orthorhombic BaMg10Au2 (space group Fmmm) | ML-r²SCAN | atomisation energy per atom: 2.19 eV/atom
trigonal K3TaSnTe8Rh3 (space group P-3m1) | ML-r²SCAN | resistivity–mean free path product along the best axis: 52.9 ×10⁻¹⁶ Ω m²
triclinic C24H28Ta4O4 (space group P-1) | ML-r²SCAN | bandgap (r2SCAN, SOC not included): 2.71 eV
tetragonal Te2Pd4Ga3Sb (space group P-4m2) | ML-r²SCAN | ε2 at 633 nm: 17.3
Rb2TlInCl6 (space group Fm-3m) | ML-r2SCAN+rVV10 shifted to the HSE06 gap | 589 nm absorption coefficient due to k-conserving transitions: 0.0 per μm
Sr9Pa3SiP13 (space group Pnma) | ML-r2SCAN + spin-orbit coupling | band gap Eg including spin-orbit coupling (r2SCAN): 0.88 eV
orthorhombic CsPt3Si2 (space group Pmmn) | ML-r²SCAN | cell volume per atom: 22.8 Å³/atom
monoclinic Ca2YHfP4 (space group P2/m) | ML-r²SCAN | ρ0λ product: 28.6 ×10⁻¹⁶ Ω m²